Estimated by a model fitted to DFT

P-6m2 NbN(10-10) on Imma BaPbO3(121) / ML-estimated r²SCAN+rVV10 (remark: this method failed a lab check: work of separation) / work of separation (WoS) 1.98 J/m^2
V(110)/TiSi2(111) (C54 structure) / ML-estimated r²SCAN+rVV10 (remark: this method has passed no lab check, and failed one on pairs that react) / interfacial cleavage energy 4.2 J/m^2
I4/mcm Hf2Ge(211) on P-3m1 Hf2N2S(0001) / ML-estimated r²SCAN+rVV10 (remark: this method failed a lab check: work of separation) / work of separation (WoS) 1.94 J/m^2
film of orthorhombic Ag3Sn(100) on cubic LaB6(111) / ML-estimated r²SCAN+rVV10 / work of separation (WoS) 1.3 J/m^2
film of hexagonal NdGa2(10-11) on β-WP2(111) / ML-estimated r²SCAN+rVV10 / work of separation (WoS) 2.48 J/m^2
film of ε-GaSe(0001) on rhombohedral RbTmO2(10-11) / ML-estimated r²SCAN+rVV10 / work of separation (WoS) 0.26 J/m^2
film of tetragonal ZrSiSe(001) on cubic ThN(100) / ML-estimated r²SCAN+rVV10 / work of separation (WoS) 1.94 J/m^2
film of hexagonal Ru(10-11) on D8m V5Si3(100) / ML-estimated r²SCAN+rVV10 / work of separation (WoS) 5.44 J/m^2
film of face-centered cubic Ag(100) on α-Ta(100) / ML-estimated r²SCAN+rVV10 / work of separation (WoS) 2.91 J/m^2
film of L12 CuAu3(110) on hexagonal InGaO3(0001) / ML-estimated r²SCAN+rVV10 (remark: this method failed a lab check: work of separation) / work of separation (WoS) 1.42 J/m^2
film of rhombohedral CdCN2(01-12) on rhombohedral RbDyS2(0001) / ML-estimated r²SCAN+rVV10 / work of separation (WoS) 0.22 J/m^2
P63/mmc Cd(0001) on R-3m KNdTe2(10-11) / ML-estimated r²SCAN+rVV10 (remark: this method failed a lab check: work of separation) / work of separation (WoS) 0.35 J/m^2
film of orthorhombic PtGe(001) on α2-Ti3Al(10-10) / ML-estimated r²SCAN+rVV10 / work of separation (WoS) 3.43 J/m^2
I4/mmm CaO2(001) on Pnnm FeSe2(010) / ML-estimated r²SCAN+rVV10 / work of separation (WoS) 0.33 J/m^2
film of cubic YPt3(100) on α-Pt2Si(100) / ML-estimated r²SCAN+rVV10 / work of separation (WoS) 3.51 J/m^2
film of CsCl-type TbZn(100) on AlB2-type YSi2(11-20) / ML-estimated r²SCAN+rVV10 / work of separation (WoS) 2.43 J/m^2